LuPa [P6̄m2] / ML-r2SCAN / mean atomic volume 26.4 Å3/atom
Ru₂Pt₃ [R3̄m] / ML-r2SCAN / C33 460 GPa
CuGe₂ [I4/mcm] / ML-r2SCAN / volume-specific absorption cross-section σ_abs/V of a small sphere in H₂O (400–700 nm) 7.80 μm²/μm³
Bi₃GdO₄I₄ [Amm2] / ML-r2SCAN+rVV10 shifted to the HSE06 gap / linear absorption coefficient (direct transitions, 589 nm) 0.0 per μm